Surrogate-model predictions for known or invented materials.

ML-r²SCAN run on Sr5(BO3)3F (Pnma) finished: static ε_r = 9.4